Estimates, from a fitted model

For each compound: ML-estimated highest Γ-point phonon frequency [meV]; ML-estimated Debye temperature θ_D [K]; ML-estimated indentation hardness [GPa]; ML-estimated average atomic volume [Å^3]
Nb$_3$Ag$_3$Si$_2$O$_{13}$ (space group P-62c, #190) 137, 384, 6.9, 12.5
In0.9Al0.1As 39.8, 250, 3.86, 27
InRb$_2$NaF$_6$ 62.3, 306, 1.56, 16.3
Hf$_4$N$_5$ 84.0, 449, 21.5, 10.7
Ga$_7$KMg$_3$O$_{14}$ 98.7, 511, 10.3, 11.5
Mg$_2$Nb$_{1.88}$V$_{0.12}$O$_7$ 112, 542, 8.5, 11.7
CoMn$_3$Sr$_3$CsF$_{21}$ 82.3, 291, 2.77, 14.0
Y$_{0.7}$Lu$_{0.3}$H$_2$ 153, 437, 3.96, 11.4